Properties predicted by machine learning for possibly hypothetical materials:

PbHfO₃/LaScₓY₁₋ₓO₃ (x = 0.25) heterojunction, strained to SrTiO₃ (001) / an ML model of a dielectric-dependent hybrid + spin-orbit coupling (remark: this method failed a lab check) / CBO (LaSc₀.₂₅Y₀.₇₅O₃ − PbHfO₃): 2.9 eV
rhombohedral W₃C₂O₂ (R3̄m), (101̄1) facet / ML-r²SCAN / work function Φ: 5.4 eV
cubic CuV₂O₄ (Fd3̄m) / ML-r2SCAN+U / modulus of rigidity: 51 GPa
RbKNaBP2 (C2/m) / ML-r2SCAN+rVV10 / estimated band-gap energy: 2.1 eV
cubic MnBe₃ (Pm3̄m) / ML-r²SCAN / modulus of rigidity: 118 GPa
orthorhombic CaPdCu (Pnma), (101) facet / ML-r²SCAN / work function Φ: 2.8 eV
triclinic BaGdPaGa₂O₈ (P1̄) / ML-r²SCAN (remark: without LO-TO splitting) / maximum zone-center phonon frequency (no LO-TO splitting): 775 1/cm
orthorhombic Cd₃TeSe₂ (Fmm2), interstitial Te, in the growth regime where the defect forms most readily / ML-r2SCAN+rVV10 with HSE06 band edges (remark: further charges may be stable) / ΔH_f (E_F = E_VBM + E_g/2): 1.8 eV
InN/AlₓGa₁₋ₓN (x = 0.3125) heterojunction, strained to GaN (0001) / ML-HSE06 + spin-orbit coupling (remark: this method failed a lab check) / CBO (Al₀.₃₁₂₅Ga₀.₆₈₇₅N − InN): 1.6 eV
KAs (P212121), interstitial K / ML-HSE (remark: further charges may be stable) / (0/+1) donor level above the valence band: 1.3 eV
monoclinic CrRu₂ (C2/m), (101) facet / an ML model of the study of adsorption in HSE06+D4 (starting from r2SCAN's structures) / H* adsorption energy ΔE_ads (hybrid DFT, HSE06+D4): -0.9 eV
Ag₃Nb/a-Al₂O₃ interface / ML-r²SCAN (remark: a learned potential made the glass) / unrelaxed W_sep: 0.6 J/m^2